Estimates, from a fitted model

ML-estimated shear wave velocity [km/sec]
Mg3Zr3In2O12 3.74
V3.8Nb1.2Si3 4.47
Zr4PRh2 2.74
FeCeZr 1.71
Cu2.98Ag0.02SbSe4 (I-42m) 1.99
Ga2Fe 2.86
AlCr2N 4.38
Na0.11Ag0.89AlTe2 1.63
Dy2Si5O13 3.54
SiIrO 3.32
Fe2S3 2.91
Al0.922Ge0.104Ni0.8961Co0.0779 3.70
Mn1.071Cu0.02Hg0.0081Zn0.0009Te 1.86
K8Zn15.1Cu2.9Sb28 1.93
In3Na3Si8O22 3.60
TeBr2 1.27